* WMo3Se2O6 (P-6m2): ML-r2SCAN+rVV10 and r2SCAN mean energy of the longitudinal polar phonons 62.9 meV